Estimates for ideal, clean interfaces

At the ML-predicted r²SCAN+rVV10 level, a P4_2/mnm Ti2N (110)/P6_3/mmc Hf (10-11) junction shows a work of interfacial separation of 3.7 J/m^2.

At the ML-predicted r²SCAN+rVV10 level, a P6_3/mmc La (0001)/Fm-3m Rb2Se (111) junction (remark: this method failed a lab check: work of separation) shows a work of interfacial separation of 0.4 J/m^2.